Estimated by a model fitted to DFT

At the ML-estimated HSE06 hybrid DFT level, interstitial N next to interstitial vanadium in zinc-blende gallium monoarsenide (F-43m) shows a complex binding energy ((N_{i}–vanadium_{i})⁰ formed from N_{i}⁻ + vanadium_{i}⁺, positive = bound) of 1.49 eV.

According to ML-estimated HSE06 hybrid DFT, the Bi_{C}–Ga_{Si} center in 4H-carborundum (P6_3mc) has a complex binding energy ((Bi_{C}–Ga_{Si})⁺ formed from Bi_{C}²⁺ + Ga_{Si}⁻, positive = bound) of 1.42 eV.

At the estimated HSE06 hybrid DFT level, Sb on Sn's site next to interstitial C in rutile SnO2 (P42/mnm) shows a complex binding energy ((Sb_{Sn}–C_{i})³⁺ formed from Sb_{Sn}⁺ + C_{i}²⁺, positive = bound) of -0.43 eV.

At the ML-HSE06 hybrid DFT level, the Cd_{Al}–Na_{i} center in alpha-aluminium oxide shows a complex binding energy ((Cd_{Al}–Na_{i})²⁻ formed from Cd_{Al}⁻ + Na_{i}⁻, positive = bound) of 0.52 eV.

According to surrogate HSE06 hybrid DFT, Ca on Ga's site next to Cd on Zn's site in InGaZnO4 (P2/m) (an ordered alloy) has a complex binding energy ((Ca_{Ga}–Cd_{Zn})⁺ formed from Ca_{Ga}⁰ + Cd_{Zn}⁺, positive = bound) of 0.14 eV.

At the surrogate HSE06 hybrid DFT level, the Nb_{Si}–V_{O} center in quartz (silicon(IV) oxide) (P3_221) shows a complex binding energy ((Nb_{Si}–V_{O})⁻ formed from Nb_{Si}⁻ + V_{O}⁰, positive = bound) of 1.14 eV.

According to ML-estimated HSE06 hybrid DFT, the Ag_{Zr}–F_{O} center in baddeleyite (zirconium oxide) has a complex binding energy ((Ag_{Zr}–F_{O})⁻ formed from Ag_{Zr}²⁻ + F_{O}⁺, positive = bound) of 1 eV.

According to surrogate HSE06 hybrid DFT, the Nb_{In}–Nb_{In} center in cubic indium sesquioxide has a complex binding energy (neutral defects, positive = bound) of -1.1 eV.

According to ML-estimated HSE06 hybrid DFT, Sn on Ga's site next to interstitial H in zinc-blende GaSb (F-43m) has a complex binding energy ((Sn_{Ga}–H_{i})⁰ formed from Sn_{Ga}⁺ + H_{i}⁻, positive = bound) of 0.51 eV.

At the ML-estimated HSE06 hybrid DFT level, the N_{C}–K_{i} center in diamond (carbon) shows a complex binding energy ((N_{C}–K_{i})²⁺ formed from N_{C}⁺ + K_{i}⁺, positive = bound) of -1.07 eV.

According to ML-predicted HSE06 hybrid DFT, the Cr_{i}–Cr_{i} center in diamond cubic elemental silicon (Fd-3m) has a complex binding energy ((Cr_{i}–Cr_{i})²⁺ formed from Cr_{i}⁺ + Cr_{i}⁺, positive = bound) of 0.21 eV.

At the surrogate HSE06 hybrid DFT level, the K_{Hf}–W_{Zr} center in ordered Hf0.5Zr0.5O2 (Pc) (ordered arrangement of the alloy atoms) shows a complex binding energy ((K_{Hf}–W_{Zr})³⁺ formed from K_{Hf}⁺ + W_{Zr}²⁺, positive = bound) of 0.01 eV.

According to ML-predicted HSE06 hybrid DFT, the Se_{Ge}–Zn_{Ge} center in diamond-cubic germanium has a complex binding energy ((Se_{Ge}–Zn_{Ge})⁰ formed from Se_{Ge}²⁺ + Zn_{Ge}²⁻, positive = bound) of 1.61 eV.

At the surrogate HSE06 hybrid DFT level, the Mg_{Ti}–Zn_{Ti} center in anatase titanium(IV) oxide (I4_1/amd) shows a complex binding energy (neutral defects, positive = bound) of 0.82 eV.

At the ML-estimated HSE06 hybrid DFT level, the Cl_{N}–Lu_{Al} center in 2H-aluminium nitride shows a complex binding energy (E_F at the CBM, positive = bound) of 0.44 eV.

At the ML-predicted HSE06 hybrid DFT level, Ga on Mo's site next to Sr on Mo's site in 2H-MoS2 (P63/mmc) shows a complex binding energy ((Ga_{Mo}–Sr_{Mo})⁻ formed from Ga_{Mo}⁻ + Sr_{Mo}⁰, positive = bound) of 1.13 eV.

According to ML-estimated HSE06 hybrid DFT, Cd on La's site next to interstitial O in hexagonal La2O3 (P-3m1) has a complex binding energy (neutral defects, positive = bound) of 0.52 eV.

According to surrogate HSE06 hybrid DFT, the V_{B}–Fe_{i} center in h-boron nitride has a complex binding energy (E_F at the VBM, positive = bound) of 3.88 eV.

At the ML-estimated HSE06 hybrid DFT level, the Zn_{Ge}–Co_{i} center in argutite (germanium oxide) shows a complex binding energy (E_F at the CBM, positive = bound) of 1.36 eV.

At the ML-predicted HSE06 hybrid DFT level, the As_{N}–P_{Si} center in disilicon dinitride oxide (Cmc2_1) shows a complex binding energy ((As_{N}–P_{Si})²⁺ formed from As_{N}⁺ + P_{Si}⁺, positive = bound) of -0.51 eV.

According to ML-HSE06 hybrid DFT, the Li_{Hf}–Si_{Hf} center in monoclinic hafnium dioxide (P2_1/c) has a complex binding energy ((Li_{Hf}–Si_{Hf})³⁻ formed from Li_{Hf}³⁻ + Si_{Hf}⁰, positive = bound) of 1.01 eV.

At the ML-estimated HSE06 hybrid DFT level, the La_{Ga}–S_{N} center in wurtzite gallium mononitride shows a complex binding energy (E_F at midgap, positive = bound) of -0.11 eV.

According to estimated HSE06 hybrid DFT, the V_{Cu}–Li_{i} center in dicopper oxide (Pn-3m) has a complex binding energy ((V_{Cu}–Li_{i})⁰ formed from V_{Cu}⁻ + Li_{i}⁺, positive = bound) of 1.92 eV.

According to estimated HSE06 hybrid DFT, the Ge_{Ca}–Mo_{Ca} center in cubic calcium difluoride has a complex binding energy (E_F at midgap, positive = bound) of 0.52 eV.

At the ML-predicted HSE06 hybrid DFT level, the Fe_{i}–H_{i} center in cubic scandium(III) oxide shows a complex binding energy (neutral defects, positive = bound) of 2.7 eV.

According to estimated HSE06 hybrid DFT, a vacancy of Al next to interstitial H in zinc-blende AlAs (F-43m) has a complex binding energy ((V_{Al}–H_{i})⁺ formed from V_{Al}⁰ + H_{i}⁺, positive = bound) of 1.26 eV.

According to surrogate HSE06 hybrid DFT, the Mo_{Ga}–Ga_{i} center in monoclinic gallia has a complex binding energy ((Mo_{Ga}–Ga_{i})⁻ formed from Mo_{Ga}⁰ + Ga_{i}⁺ + 2 e⁻, positive = bound) of 0.8 eV.

At the surrogate HSE06 hybrid DFT level, Mg on W's site next to Se on S's site in 2H-WS2 (P63/mmc) shows a complex binding energy (E_F at the CBM, positive = bound) of 0 eV.

At the ML-predicted HSE06 hybrid DFT level, the Fe_{i}–Li_{i} center in zinc-blende ZnSe shows a complex binding energy (E_F at the CBM, positive = bound) of 0.16 eV.